MnMgZn₁₄Ge₁₆As₂₄P₈ (P1, No. 1); ML-r2SCAN; tensile modulus: 104 GPa